Estimates, from a fitted model

# ML-estimated band gap [electron-volts]; ML-estimated melting point [K]; ML-estimated hardness [GPa]
BaSb (barium antimonide): 0.49 1451 1.78
EuLi<sub>2</sub>SiS<sub>4</sub>: 2.7 1358 2.44
Ga0.63Cu0.55Ge0.37S2: 2.5 1214 4.61
K<sub>5</sub>YMo<sub>4</sub>O<sub>16</sub> (potassium yttrium molybdenum oxide): 3.9 1159 2.57
Sr<sub>0.05</sub>Ba<sub>0.95</sub>MgF<sub>4</sub> (strontium barium magnesium fluoride) (Cmc2<sub>1</sub>): 9.5 1194 2.55
Na<sub>1.2</sub>K<sub>2.8</sub>Hf<sub>3</sub>Se<sub>14</sub> (sodium potassium hafnium selenide): 1.9 1020 1.57
AuVO<sub>4</sub> (gold vanadium oxide): 1.8 902 4.71
RbMnVO4: 2.0 1316 3.69